Surrogate-model predictions

Crystal & Space group & System & Functional & Remark & Result \\
\hline
3C-SiC & F-43m & P on Si's site next to Te on Si's site & estimated hybrid DFT (HSE06) & shallow levels aren't counted & transition level above valence band (+3/+2) 1.84 eV \\
HfZrO₄ (HZO) & Pc, monoclinic & nearest-neighbor Al_Zr–Ca_Zr pair, ordered alloy phase & estimated hybrid DFT (HSE06) & shallow levels aren't counted & transition level above valence band (0/-1) 1.06 eV \\
w-aluminum nitride & - & nearest-neighbor Ta_Al–Nᵢ pair & ML-hybrid DFT (HSE06) & shallow levels aren't counted & transition level above valence band (-1/-2) 5.21 eV \\
bixbyite In2O3 & Ia-3 & W on In's site next to interstitial Li & surrogate hybrid DFT (HSE06) & shallow levels aren't counted & transition level above valence band (+3/+2) 2.55 eV \\
diamond cubic silicon & Fd3̄m, cubic & nearest-neighbor Au_Si–Niᵢ pair & ML-predicted hybrid DFT (HSE06) & shallow levels aren't counted & transition level above valence band (+1/0) 0.2 eV \\
rhombohedral LaAlO3 & R-3c & F on O's site next to interstitial C & ML-hybrid DFT (HSE06) & shallow levels aren't counted & transition level above valence band (0/-1) 3.82 eV \\
Si2N2O & Cmc21 & B on Si's site next to Cl on O's site & surrogate hybrid DFT (HSE06) & shallow levels aren't counted & transition level above valence band (+1/0) 0.17 eV \\
alpha-Al2O3 & R-3c & vacancy of O next to interstitial Fe & estimated hybrid DFT (HSE06) & shallow levels aren't counted & transition level above valence band (+1/0) 5.42 eV \\